# Output of a DFT surrogate for known or invented materials (not calculations)

| Crystal | Space group | Theory | Result |
|---|---|---|---|
| K3Sc3Al4Ni2 | Pm-3m | ML-DFT (r2SCAN) | states at the Fermi level 0.509 per eV per atom |
| monoclinic C(VO)₂(PO₄)₂ | P2₁/c | ML-r²SCAN+U | elastic constant (C11) 133 GPa |
| trigonal Ba₂PF | P-3m1 | ML-r²SCAN shifted to the HSE06 gap | birefringence at 589 nm 0.27 |
| cubic ScPt₂Pd | F-43m | ML-DFT (r2SCAN) | reflectance (550 nm) 55.3 % |